ML-r2SCAN predicts that Li4Fe2CO2 in R-3m has a bulk modulus of 98 GPa. ML-r2SCAN predicts that ScIN in P4/nmm has a bulk modulus of 24.7 GPa. ML-r2SCAN+rVV10 predicts that Lu5Bi5Se9S6 in R3m has a bulk modulus of 39.3 GPa. ML-r2SCAN predicts that V2Mn3Al in P-3m1 has a bulk modulus of 98 GPa. ML-r2SCAN+U predicts that ordered Mg0.25Zn0.75O in Cm has a bulk modulus of 141 GPa. ML-r2SCAN predicts that TiW3Mn4 in Im-3m has a bulk modulus of 276 GPa. ML-r2SCAN predicts that Cu5Rh in P-4m2 has a bulk modulus of 179 GPa. ML-r2SCAN gives Ca3Ag4In in P4/mmm a bulk modulus of 47.6 GPa. ML-r2SCAN+rVV10 gives Sn6CoTe2 in Amm2 a bulk modulus of 53 GPa. ML-r2SCAN gives Be2GaAsN4 in Pc a bulk modulus of 205 GPa. ML-r2SCAN gives CdMgRhSi in F-43m a bulk modulus of 118 GPa. ML-r2SCAN predicts that Hf4SiC3Bi in P21/m has a bulk modulus of 115 GPa. ML-r2SCAN gives MgV2ZnTc2 in R3m a bulk modulus of 159 GPa. ML-r2SCAN+U+rVV10 predicts that Li6NiBr12 in R-3 has a bulk modulus of 23.5 GPa. ML-r2SCAN+rVV10 predicts that ScInN in P4/nmm has a bulk modulus of 102 GPa. ML-r2SCAN gives NbTl3In6Sn18Se7 in P21/m a bulk modulus of 30.3 GPa.